Estimated by a model fitted to DFT

the zircon-type GdVO4 (110)/hexagonal K3Bi (0001) interface was studied in ML-predicted r2SCAN+rVV10, where its work of separation equals 0.85 J/m².
Within ML-predicted r2SCAN+rVV10, the fcc Pt (110)/orthorhombic P2O5 (100) interface (remark: this method failed a lab check: work of separation) is found to have a work of separation of 0.43 J/m².
Im-3m Nb(100) on Fm-3m Mg2Si(111) was studied in ML-predicted r2SCAN+rVV10 (remark: this method failed a lab check: work of separation), where its work of separation equals 2.34 J/m².
the hexagonal SrCuAs (10-10)/cubic RbCaF3 (100) interface was studied in ML-predicted r2SCAN+rVV10, where its work of separation equals 0.55 J/m².
Within ML-predicted r2SCAN+rVV10, the hexagonal Nb2GaC (0001)/Td-WTe2 (001) interface is found to have a work of separation of 1.88 J/m².
the hexagonal V2AlC (0001)/tetragonal Hf5Te4 (110) interface was studied in ML-predicted r2SCAN+rVV10, where its work of separation equals 2.66 J/m².
Within ML-predicted r2SCAN+rVV10, Y(0001) on Si-ended La2SiO5(010) (X1 oxyorthosilicate structure) (remark: this method failed a lab check: a work of adhesion's change between two substrates) is found to have a work of separation of 1.36 J/m².
Within ML-predicted r2SCAN+rVV10, I4/mmm Pa(110) on R-3m BaTiF6(11-20) (remark: this method failed a lab check: work of separation) is found to have a work of separation of 1.27 J/m².
Pnma PtSi(100) on P63/mmc YCuO2(10-10) was studied in ML-predicted r2SCAN+rVV10 (remark: this method failed a lab check: work of separation), where its work of separation equals 1.5 J/m².
Fm-3m Co2FeSi(111) on F-43m BeS(100) was studied in ML-predicted r2SCAN+rVV10 (remark: this method failed a lab check: work of separation), where its work of separation equals 2 J/m².
Within ML-predicted r2SCAN+rVV10, the hexagonal Nb3S4 (10-10)/orthorhombic Pt2Ge3 (100) interface is found to have a work of separation of 1.9 J/m².
the half-Heusler YPtSb (100)/cubic Ca3SnO (100) interface was studied in ML-predicted r2SCAN+rVV10, where its work of separation equals 1.22 J/m².